# Estimates from a network trained on simulations for real and hypothetical materials (not first-principles results)

[ML-DFT (r2SCAN)] CaNiRh2B (P4/mmm): hyperbolic bandwidth = 0.000 eV
[ML-DFT (r2SCAN)] La3Rh3Ge2Si (P-62m): mean atomic volume = 20.7 Å3/atom
[ML-DFT (r2SCAN)] ScNi5Zn2 (Immm, #71): ε2 at 2 eV excluding the intraband (Drude) term = 20.9
[ML-DFT (r2SCAN)] RbAg(OH)2 (I4/m, #87): hole effective mass in the ab plane = 3.3 m₀